Compound  Functional  Remark  Work of separation [J/m²]
Ti2AlC (0001)/AlN (10-10)  ML-r²SCAN+rVV10  this method failed a lab check  3.2
Pm-3m TmIn3(110) on Pnma LaFeO3(110)  ML-r²SCAN+rVV10  this method failed a lab check  2.1
Ni3Si (100)/Nb5Si3 (100)  ML-r²SCAN+rVV10  this method failed a lab check  5.0
KBr (100)/GaP (100)  ML-r²SCAN+rVV10  this method failed a lab check  0.3
Nb5Se4 (100)/GaAs (100), lattice match 2  ML-r²SCAN+rVV10  this method failed a lab check  0.7
Ibam Ba2ZnBi2(011) on F-43m LuNiSb(110)  ML-r²SCAN+rVV10  this method failed a lab check  1.3
Fm-3m NaF(100) on I-42d CuGaS2(110)  ML-r²SCAN+rVV10  this method failed a lab check  0.3
InGaO3 (11-20)/TiCoSb (100)  ML-r²SCAN+rVV10  this method failed a lab check  2.2